Approximate values from a learned model:

amorphous Si84Mg16 oxide was studied in ML-DFT (r2SCAN) (remark: a learned potential made the glass), where its formation energy equals -2.91 eV atom⁻¹.
glassy Al–Ti–Si–O (26.4 at.% Al, 8.7 at.% Ti, 2.6 at.% Si and 62.3 at.% O) was studied in ML-DFT (r2SCAN) (remark: a learned potential made the glass), where its formation energy equals -3.09 eV atom⁻¹.
Within ML-DFT (r2SCAN), glassy Si–La–Ta–O (19.9 at.% Si, 8.1 at.% La, 5.7 at.% Ta and 66.3 at.% O) (remark: a learned potential made the glass) is found to have a formation energy of -3.12 eV atom⁻¹.
glassy GeSbSe (atomic ratio Ge:Sb:Se = 13:17:70) was studied in ML-r2SCAN+D3 (remark: a learned potential made the glass), where its formation energy equals -0.13 eV atom⁻¹.
glassy SbS (atomic ratio Sb:S = 42:58) was studied in ML-r2SCAN+D3 (remark: a learned potential made the glass), where its formation energy equals -0.21 eV atom⁻¹.
glassy Si–La–Sc–O (26.1 at.% Si, 6.3 at.% La, 2.4 at.% Sc and 65.2 at.% O) was studied in ML-DFT (r2SCAN) (remark: a learned potential made the glass), where its formation energy equals -3.11 eV atom⁻¹.
glassy Si–La–O (20.5 at.% Si, 15.4 at.% La and 64.1 at.% O) was studied in ML-DFT (r2SCAN) (remark: a learned potential made the glass), where its formation energy equals -3.30 eV atom⁻¹.
glassy AsSbS (atomic ratio As:Sb:S = 20:38:42) was studied in ML-r2SCAN+D3 (remark: a learned potential made the glass), where its formation energy equals -0.09 eV atom⁻¹.
Within ML-r2SCAN+D3, glassy GaGeSiS (atomic ratio Ga:Ge:Si:S = 9:22:20:49) (remark: a learned potential made the glass) is found to have a formation energy of -0.34 eV atom⁻¹.
glassy GaGeSiTe (atomic ratio Ga:Ge:Si:Te = 6:23:19:52) was studied in ML-r2SCAN+D3 (remark: a learned potential made the glass), where its formation energy equals 0.03 eV atom⁻¹.
glassy GaGeSeS (atomic ratio Ga:Ge:Se:S = 8:21:17:54) was studied in ML-r2SCAN+D3 (remark: a learned potential made the glass), where its formation energy equals -0.26 eV atom⁻¹.
amorphous As12Sb29Se32S27 was studied in ML-r2SCAN+D3 (remark: a learned potential made the glass), where its formation energy equals -0.14 eV atom⁻¹.
Within ML-DFT (r2SCAN), glassy La–Te–Sc–O (17.3 at.% La, 12 at.% Te, 8.3 at.% Sc and 62.4 at.% O) (remark: a learned potential made the glass) is found to have a formation energy of -2.77 eV atom⁻¹.
amorphous Sb16Al13Ga17Se54 was studied in ML-r2SCAN+D3 (remark: a learned potential made the glass), where its formation energy equals -0.55 eV atom⁻¹.
glassy Al–Si–Sc–O–N (19.4 at.% Al, 15.1 at.% Si, 5.2 at.% Sc, 47.1 at.% O and 13.3 at.% N) was studied in ML-DFT (r2SCAN) (remark: a learned potential made the glass), where its formation energy equals -2.65 eV atom⁻¹.
glassy GeAsSe (atomic ratio Ge:As:Se = 59:11:30) was studied in ML-r2SCAN+D3 (remark: a learned potential made the glass), where its formation energy equals -0.03 eV atom⁻¹.